Rough figures, taken from calculations and perturbed at random

When a vacant Al site in the first coordination shell of a single Ca atom replacing Al in α-Al2O3 is calculated with approximate HSE06 (remark: Ca_Al–v_Al(-1) can rearrange into a lower defect; Ca_Al–v_Al can rearrange into a lower defect), the transition level above valence band (-1/-2) is 1.51 eV.
We ran approximate HSE06 on an extra, interstitial H atom beside O in place of one C atom in 4H-SiC and found that its binding energy of the +3 complex is -0.54 eV.
We ran approximate HSE06 on N on O's site next to Ti on Zr's site in monoclinic ZrO2 and found that its Fermi-level-dependent binding energy at mid-gap is -0.03 eV.
We ran approximate HSE06 on Al on the Hf sublattice immediately neighbouring Sn on the Hf sublattice in monoclinic HfO2 and found that its neutral-state association energy is -0.32 eV.
We ran approximate r2SCAN on vacancy-assisted Fe on Sc sites (with V_Sc) [-3] in bixbyite Sc2O3 (unpaired electrons: 5) and found that its activation energy for migration (in all three dimensions) is 2.06 eV.
We ran approximate HSE06 on the first-neighbour pair formed by Hf at a site normally held by Al and a vacancy on the Al sublattice in wurtzite AlN [P63mc] (remark: v_Al can rearrange into a lower defect) and found that its binding energy (positive if they attract) (Hf_Al(+1) + v_Al(0) → Hf_Al–v_Al(+1)) is -0.01 eV.
We ran approximate HSE06 on a Mn_Ga substitution in wurtzite GaN and found that its (0/-1) level measured from the valence band maximum is 1.31 eV.
When the Al_Si-F_i complex in α-quartz SiO2 is calculated with approximate HSE06 (remark: Al_Si–F_i can rearrange into a lower defect), the -1/-2 charge-state transition energy above the VBM is 3.58 eV.
We ran approximate HSE06 on substitutional lanthanum on the zirconium sublattice paired with an Y_Hf substitution in HfZrO4 [Pc] (an ordered alloy) and found that its equilibrium binding energy at the conduction band's bottom is -0.02 eV.
We ran approximate HSE06 on Ca on Ga's site next to Fe on Ga's site in β-Ga2O3 and found that its binding energy for all-neutral constituents is 0.62 eV.
We ran approximate HSE06 on substitutional N on the B site next to a vacancy on the B sublattice in bulk hexagonal BN (remark: v_B can rearrange into a lower defect) and found that its binding energy of the pair in charge state +1 is 2.92 eV.